# Neural-network predictions (not calculations)

Formula & Method & Result \\
\hline
V3Sn(100) deposited on cubic Te(111) & ML-r2SCAN+rVV10 & ΔΦ (V3Sn relative to Te) -0.71 eV \\
SrGa4(112) deposited on Nb2C(011) & ML-r2SCAN+rVV10 & ΔΦ (SrGa4 relative to Nb2C) 0.17 eV \\
Fm-3m ZrC(100) on Pm-3m BaNbO3(110) & ML-r2SCAN+rVV10 & ΔΦ (ZrC relative to BaNbO3) 1.02 eV \\
TiIr3(100) deposited on Co2FeGa(100), coincidence cell 2 & ML-r2SCAN+rVV10 & ΔΦ (TiIr3 relative to Co2FeGa) 0.91 eV \\
Cmcm LaRh(010) on Fm-3m Ir(111) & ML-r2SCAN+rVV10 & ΔΦ (LaRh relative to Ir) -2.82 eV \\
Fm-3m GdSb(100) on P63/mmc Zn(0001) & ML-r2SCAN+rVV10 & ΔΦ (GdSb relative to Zn) -0.19 eV \\
CuAu3(111) deposited on NdCd(100) & ML-r2SCAN+rVV10 & ΔΦ (CuAu3 relative to NdCd) 2.22 eV \\
P6/mmm CoSn(10-10) on P4/mmm TiAl(001) & ML-r2SCAN+rVV10 & ΔΦ (CoSn relative to TiAl) -0.29 eV \\
NiMnSb(110) deposited on LaCd(100) & ML-r2SCAN+rVV10 & ΔΦ (NiMnSb relative to LaCd) 1.58 eV \\
NbGe2(10-10) deposited on PdTe2(0001) & ML-r2SCAN+rVV10 & ΔΦ (NbGe2 relative to PdTe2) -1.02 eV \\
C2/m Ni3Sn4(100) on Pmmn Cu3Sn(001) & ML-r2SCAN+rVV10 & ΔΦ (Ni3Sn4 relative to Cu3Sn) -0.29 eV \\
TaNi2(001) deposited on Ti5Si4(001) & ML-r2SCAN+rVV10 & ΔΦ (TaNi2 relative to Ti5Si4) 1.16 eV \\
Tl(0001) deposited on Pt2Si(112), coincidence cell 2 & ML-r2SCAN+rVV10 & ΔΦ (Tl relative to Pt2Si) -1.65 eV \\
HfSiS(001) deposited on CoSi2(111) & ML-r2SCAN+rVV10 & ΔΦ (HfSiS relative to CoSi2) -0.48 eV \\
CuSe2(010) deposited on ScB12(111) & ML-r2SCAN+rVV10 & ΔΦ (CuSe2 relative to ScB12) -0.26 eV \\
V3Sn(111) deposited on Cu(110), coincidence cell 2 & ML-r2SCAN+rVV10 & ΔΦ (V3Sn relative to Cu) -0.59 eV \\
Ni3S2(10-11) deposited on HfSi2(010) & ML-r2SCAN+rVV10 & ΔΦ (Ni3S2 relative to HfSi2) 0.96 eV \\
PdCoO2(01-15) deposited on Ru2Si(010) & ML-r2SCAN+rVV10 & ΔΦ (PdCoO2 relative to Ru2Si) -0.15 eV \\
LiTl(110) deposited on ZrGe2(021) & ML-r2SCAN+rVV10 & ΔΦ (LiTl relative to ZrGe2) -1.21 eV \\
TaSe3(10-1) deposited on BaMoO3(100) & ML-r2SCAN+rVV10 & ΔΦ (TaSe3 relative to BaMoO3) 2.11 eV \\
Y5Ge3(0001) deposited on TiAlN2(001) [rock salt (100)] & ML-r2SCAN+rVV10 & ΔΦ (Y5Ge3 relative to TiAlN2) 1.42 eV \\
Pm-3m YPd3(100) on P63/mmc PtSb(10-10) & ML-r2SCAN+rVV10 & ΔΦ (YPd3 relative to PtSb) 0.02 eV \\
Mn2Au(001) deposited on Au(111) & ML-r2SCAN+rVV10 & ΔΦ (Mn2Au relative to Au) -1.32 eV \\
Sn(101) deposited on TiGa3(001) & ML-r2SCAN+rVV10 & ΔΦ (Sn relative to TiGa3) -0.08 eV \\